ML estimates for possibly hypothetical materials (not simulated directly):

Task: estimate the ML-r²SCAN result for BiO2 (C2/c, #15) (T/K = 300).
Answer: wavenumber below which vibrational modes carry 90% of the heat current 196 1/cm

Q: What does ML-r²SCAN give for AgAsTeO6 (P-31c) (at 300 K)?
A: The wavenumber below which vibrational modes carry 90% of the heat current is 338 1/cm.

Q: What does ML-r2SCAN+rVV10 give for MgSr2As2 (P-3m1) (at 300 K)?
A: The wavenumber below which vibrational modes carry 90% of the heat current is 120 1/cm.

Q: What does ML-r²SCAN give for Hf9Ti3Al4Fe12O48 (P2, #3) (T/K = 300)?
A: The wavenumber below which vibrational modes carry 90% of the heat current is 157 1/cm.

Task: estimate the ML-r²SCAN result for Ti2Pt2GaSb (I-42d, #122) (T/K = 300).
Answer: wavenumber below which vibrational modes carry 90% of the heat current 104 1/cm

Q: What does ML-r²SCAN give for KZn(HSeO3)2Br (P2/c, #13) (T/K = 300)?
A: The wavenumber below which vibrational modes carry 90% of the heat current is 153 1/cm.

Task: estimate the ML-r2SCAN+U result for BaFeOsO6 (P312, #149) (T/K = 300).
Answer: wavenumber below which vibrational modes carry 90% of the heat current 171 1/cm

Q: What does ML-r2SCAN+rVV10 give for YCdPSe (I-4, #82) (T/K = 300)?
A: The wavenumber below which vibrational modes carry 90% of the heat current is 100 1/cm.

Q: What does ML-r²SCAN give for Ca2ZnWO6 (R3, #146) (T/K = 300)?
A: The wavenumber below which vibrational modes carry 90% of the heat current is 202 1/cm.

Q: What does ML-r2SCAN+U give for MnZnCoCuF7 (I41/amd, #141) (T/K = 300)?
A: The wavenumber below which vibrational modes carry 90% of the heat current is 192 1/cm.

Task: estimate the ML-r2SCAN+U result for ZnAl10O16 (R3m) (at 300 K).
Answer: wavenumber below which vibrational modes carry 90% of the heat current 255 1/cm

Task: estimate the ML-r²SCAN result for AgTiO(PO4) (C2/c) (at 300 K).
Answer: wavenumber below which vibrational modes carry 90% of the heat current 517 1/cm